Estimates for ideal, clean interfaces

formula	theory	remark	work per unit area to separate the interface into two free surfaces [J m-2]
P6/mmm LaGa2(10-12) on P21/m MoTe2(001)	ML-estimated r2SCAN+rVV10	-	1.1
Pt2B(10-10)/MoO3(100) interface	ML-estimated r2SCAN+rVV10	this method failed a lab check: work of separation	1.6
Pm-3m YPt3(100) on P4/mmm CoPt(101)	ML-estimated r2SCAN+rVV10	-	3.4
Ba5Nb4O15(0001)/InF3(01-12) interface	ML-estimated r2SCAN+rVV10	-	0.5